# Predictions of a model fitted to DFT for real and hypothetical materials

formula	symmetry	system	functional	remark	VBM depth below vacuum [eV]
C4H6O7Ba	P21	(101) slab, from the bulk band edges	ML-HSE06	-	7.42
Cs2KRhC6N6	P21/c	(110) slab, from the bulk band edges	ML-r²SCAN	-	7.88
Sc2GeTe4	R-3m	(10-17) slab, from the bulk band edges	ML-r²SCAN+rVV10	-	5.10
CrZnO4	Cmcm	(010) slab, from the bulk band edges	ML-HSE06	-	9.54
ReHo3O7	C2221	(001) slab, from the bulk band edges	ML-r²SCAN	4f levels left out	3.41
SnZnP2	I-42d	(110) slab, from the bulk band edges	ML-HSE06	-	5.56
AlScBa2S5	Pnma	(010) slab, from the bulk band edges	ML-HSE06	-	4.35
Bi2GeO5	Pnma	(001) slab, from the bulk band edges	ML-r²SCAN	-	5.20